These calculated values have been blurred a little, so none is exact.

For interfacial As-site C in the In0.5Al0.5As/In0.5Ga0.5As(001) heterostructure (sheet concentration of 1.44×10¹⁴ atoms/cm²), approximate HSE06 gives the ΔE for solute transfer (bulk In0.5Ga0.5As → bulk In0.5Al0.5As) as -0.02 eV.
The impurity energy in bulk germanium relative to bulk silicon for the Ge/Si(111) heterostructure with an interfacial Ge or Si atom replaced by C (sheet concentration of 1.95×10¹⁴ atoms/cm²), according to approximate HSE06, is 0.19 eV.
In this work, the impurity energy in bulk germanium relative to bulk silicon for O as an interstitial at the interface of Ge on Si(110) (1.59×10¹⁴ per cm²) at the approximate HSE06 level is about 1.54 eV.
The approximate HSE06 value of the energy of transfer from bulk Si0.75Ge0.25 to bulk silicon for substitutional S on Ge or Si sites at the Si/Si0.75Ge0.25(001) heterointerface (sheet concentration of 1.66×10¹⁴ atoms/cm²) (remark: the alloy is an ordered stand-in) is 0.12 eV.
The value we adopt for the approximate HSE06 ΔE for solute transfer (bulk GaAs → bulk Al0.25Ga0.75As) of the Fe-on-Al or Fe-on-Ga substitutional defect at the interface of Al0.25Ga0.75As on (001) GaAs (sheet concentration of 1.56×10¹⁴ atoms/cm²) is 0.0 eV.
The approximate r²SCAN functional places the ΔE for solute transfer (bulk GaAs → bulk In0.25Ga0.75As) for C in place of As at the interface of In0.25Ga0.75As on GaAs(001) (1.56×10¹⁴ per cm²) at -0.03 eV.
Approximate HSE06 ΔE for solute transfer (bulk In0.5Ga0.5P → bulk In0.5Al0.5P) for Si substituting for Al, Ga or In at the In0.5Al0.5P/In0.5Ga0.5P(001) interface (sheet concentration of 1.55×10¹⁴ atoms/cm²): about 0.2 eV.
Method: approximate r²SCAN; property: impurity energy in bulk germanium relative to bulk silicon; structure: the Ge/Si(110) heterostructure with an interfacial Ge or Si atom replaced by Sb (sheet concentration of 1.59×10¹⁴ atoms/cm²); value: 0.04 eV.
We report the approximate HSE06 partitioning energy (bulk Si0.75Ge0.25 minus bulk Si) for F as an interstitial at the interface of Si0.75Ge0.25 on Si(001) (1.69×10¹⁴ per cm²) (remark: the alloy is an ordered stand-in) as -0.03 eV.
Our approximate r²SCAN estimate of the ΔE for solute transfer (bulk In0.5Ga0.5As → bulk In0.5Al0.5As) for P in place of As at the interface of In0.5Al0.5As on In0.5Ga0.5As(001) (1.44×10¹⁴ per cm²) is about -0.01 eV.
Next is Ga in place of Ge or Si at the interface of Ge on Si(111) (1.95×10¹⁴ per cm²), where approximate HSE06 puts the impurity energy in bulk germanium relative to bulk silicon at -0.73 eV.
For the Ge/Si(110) heterostructure with an interfacial Ge or Si atom replaced by Be (sheet concentration of 1.59×10¹⁴ atoms/cm²), the approximate HSE06 impurity energy in bulk germanium relative to bulk silicon is about -1.38 eV.
The approximate HSE06 data give the ΔE for solute transfer (bulk In0.5Ga0.5As → bulk In0.5Al0.5As) for Fe substituting for Al, Ga or In at the In0.5Al0.5As/In0.5Ga0.5As(001) interface (sheet concentration of 1.44×10¹⁴ atoms/cm²) as about 0.0 eV.
We report the approximate r²SCAN ΔE for solute transfer (bulk GaAs → bulk Al0.5Ga0.5As) for Te in place of As at the interface of Al0.5Ga0.5As on GaAs(001) (1.56×10¹⁴ per cm²) as about 0.1 eV.
